amorphous Al–W–La–O–N (29.5 at.% Al, 8.2 at.% W, 3.3 at.% La, 29.5 at.% O and 29.5 at.% N) by ML-DFT (r2SCAN) (remark: a learned potential made the glass) -> static relative permittivity 13.1
Zr2Ni2LuSb(001) (space group I-42d, No. 122), from the bulk band edges by ML-hybrid DFT (HSE06) -> ionization energy 4.04 eV
amorphous SiN1.083 (mass density 2.867 g cm⁻³) by ML-r2SCAN+rVV10 (remark: a learned potential made the glass) -> elastic modulus 244 GPa
BaScO3 (space group Pm-3m, No. 221) by ML-hybrid DFT (HSE06) -> estimated Eg 0.00 eV
CaZn3O4 (space group Cm, No. 8) by ML-DFT (r2SCAN) -> estimated Eg 1.79 eV
PdAsY (space group P213), As and Pd on each other's sites, charge: 0 by ML-DFT (r2SCAN) -> energy required to interchange two atoms on nearby lattice sites 2.38 eV
β-(InxGa1−x)2O3 (x = 0.25)/β-Al0.25In0.5Ga1.25O3 heterostructure (substrate: β-Ga2F3(−201)) by an ML model of a dielectric-dependent hybrid + spin-orbit coupling (remark: this method failed a lab check) -> VBM of β-In0.5Ga1.5O3 relative to β-Al0.25In0.5Ga1.25O3 -0.06 eV
orthorhombic potassium aurate (010) grown on tetragonal zirconia (001), coincidence cell 2 by ML-r2SCAN+rVV10 with HSE06 band edges -> VBM of KAuO2 relative to ZrO2 4.41 eV
cubic lanthanum oxide (110) deposited on trigonal silica (10-11), coincidence cell 2 by ML-r2SCAN+rVV10 (remark: this method failed a lab check) -> work of separation 2.56 J m-2
LuAlTl3Au2Cl17(010) (space group Pc, No. 7), from the bulk band edges by ML-r2SCAN+rVV10 -> ionization energy 7.59 eV
YPt3As (space group P4/mmm, No. 123), As and Pt on each other's sites, charge: 0 by ML-DFT (r2SCAN) -> energy required to interchange two atoms on nearby lattice sites 2.03 eV
Rb3Au5O4 (space group P-1, No. 2) by ML-DFT (r2SCAN) -> shear modulus G 8.6 GPa
K4CdF6 (space group Ama2, No. 40) by ML-hybrid DFT (HSE06) -> estimated Eg 6.68 eV
Na3AlS3 (space group P2_1/c, No. 14) by ML-DFT (r2SCAN) -> me* 0.32 m_e
amorphous Si–Ti–O–N (32.2 at.% Si, 5.2 at.% Ti, 37.5 at.% O and 25 at.% N) by an ML model of a learned potential -> volumetric mass density 2.76 g cm⁻³
InGeAsO6 (space group P-31c, No. 163) by ML-DFT (r2SCAN) -> Tr(κL)/3 of the isotopically pure material at 300 K (BTE, r2SCAN functional) 17.9 W/mK
Pa3GaC (space group Pm-3m, No. 221), Ga and Pa on each other's sites, charge: 0 by ML-DFT (r2SCAN) -> energy required to interchange two atoms on nearby lattice sites 3.05 eV
HfFeAl (space group Amm2, No. 38) by ML-DFT (r2SCAN) -> plasma frequency 2.10 eV
Li16Zn3GaGe6Au2 (space group C2/m) by ML-r2SCAN, quasi-harmonic to first order -> mean linear thermal expansion coefficient at 300 K from r2SCAN 25.2 ×10⁻⁶ K⁻¹
In2SnSe (space group I-42d, No. 122), interstitial H atom (H_i) by ML-hybrid DFT (HSE06) (remark: further charges may be stable) -> charge-state transition level (+/0) referenced to the VBM 0.26 eV
ordered Mg0.5Cd0.5Te (space group P3m1, No. 156) by ML-r2SCAN and r2SCAN+rVV10 -> electronic dielectric constant 6.08
Na5AgCl8 (space group Cmmm, No. 65) by ML-r2SCAN+U (remark: without LO-TO splitting) -> highest-frequency Γ mode without LO–TO splitting 283 cm-1
amorphous Nb79Sr18Mo3 oxide by ML-r2SCAN with HSE06's shift (remark: a learned potential made the glass; this method failed a lab check) -> estimated optical band gap (Tauc) 4.24 eV
BaY2Si2O7F2 (space group P-1), K on Ba's site by ML-hybrid DFT (HSE06) (remark: further charges may be stable) -> charge-state transition level (0/−) referenced to the VBM 0.69 eV